A machine-learned model estimated all of the following values to approximate the stated functional; they are not calculations or measurements. Some random noise has been added.

For a nearest-neighbor $\mathrm{v_{O}}$–$\mathrm{Co_{i}}$ pair in rutile TiO$_2$, the pair binding energy (isolated defects minus complex) for neutral pair from neutral constituents at the ML-hybrid DFT (HSE06) level of theory is 0.3 eV.
As for Ag(i)–Zr(W) in 2H-WS2 (P6_3/mmc), the binding energy of the complex for neutral pair from neutral constituents (energy cost of separating the pair) with ML-hybrid DFT (HSE06) comes out at 1.7 eV.
Note that the ML-hybrid DFT (HSE06) binding energy E$_{b}$ (neutral pair from neutral constituents, > 0 is attractive) for Au on Mo's site next to Li on Mo's site in 2H-MoS2 (P63/mmc) is 0.62 eV.
With exchange and correlation described by ML-hybrid DFT (HSE06), the binding energy Eb (neutral defects, energy released on pairing) for the B(Al)–Si(Al) pair in θ-Al2O3 is 1.6 eV.
The table lists the ML-hybrid DFT (HSE06) E<sub>bind</sub> (> 0 is attractive) for neutral pair from neutral constituents for N<sub>P</sub>-La<sub>In</sub> in ZB InP as 1.2 eV.
